Surrogate-model predictions

ML-estimated r²SCAN+rVV10 run on Cmcm NiB(010) on F-43m GaN(110) (remark: this method failed a lab check: work of separation) finished: ideal work of separation (W_sep) = 1.53 J/m²
ML-estimated r²SCAN+rVV10 run on Fm-3m ScSe(100) on Fm-3m Al(100) finished: ideal work of separation (W_sep) = 1.5 J/m²